Surrogate-model predictions

Calculations on Sn at a site normally held by C in the first coordination shell of a single B atom replacing Si in 4H-SiC with surrogate HSE06 (remark: shallow levels aren't counted) yield a +1/0 level relative to the VBM of 0.95 eV. With ML-predicted HSE06, we obtain for Zn on La's site next to a vacancy of Al in rhombohedral LaAlO3 [R-3c] a binding energy (positive if they attract) (Fermi level at mid-gap) of -0.09 eV. With estimated HSE06, we obtain for the first-neighbour pair formed by one N atom in an interstitial position and Sc substituting for Ga in wurtzite GaN (remark: shallow levels aren't counted) a (+2/+1) level measured from the valence band maximum of 0.4 eV. With ML-predicted HSE06, we obtain for a complex of Hf at a site normally held by Ga and Fe at a site normally held by Ga at nearest-neighbour separation in β-Ga2O3 a fixed-charge binding energy for Fe_Ga(0) + Hf_Ga(+1) → Fe_Ga–Hf_Ga(+1) of 0.06 eV. With ML-estimated HSE06, we obtain for S migration by the interstitial mechanism in GaSb [F-43m] (zinc-blende, charge -2) an activation energy for migration of 1.2 eV. With ML-HSE06, we obtain for the nearest-neighbour pair of Ga at a site normally held by W and one C atom in place of a host Se atom in 2H-WSe2 a binding energy for C_Se(0) + Ga_W(-1) → C_Se–Ga_W(-1) of 0.27 eV. Calculations on Pd interstitial with charge 0 in HfO2 (polar orthorhombic) with surrogate r2SCAN yield a diffusion barrier of 1.41 eV. Calculations on a chromium interstitial beside sulfur replacing a fluorine atom in CaF2 [Fm-3m] with surrogate HSE06 (remark: shallow levels aren't counted) yield a transition level above valence band (+5/+3) of 1.61 eV. Calculations on vanadium at an interstitial site next to Cl at an interstitial site in ZrSiO4 [I41/amd, #141] with estimated HSE06 (remark: shallow levels aren't counted) yield a (-/2-) defect level above the top of the valence band of 6.02 eV. With ML-predicted HSE06, we obtain for the As_N-Ga_Al pair in wurtzite AlN a binding energy (positive if they attract) (As_N(+3) + Ga_Al(0) → As_N–Ga_Al(+3)) of 0.4 eV. Calculations on Sn on Al's site next to a vacancy of Al in theta-Al2O3 with ML-predicted HSE06 yield a neutral complex dissociation energy of 4.76 eV. Calculations on Nb on Ti's site next to interstitial Mn in anatase TiO2 [I41/amd] with ML-HSE06 (remark: shallow levels aren't counted) yield a location of ε(+3/+2) above the valence band edge of 2.66 eV.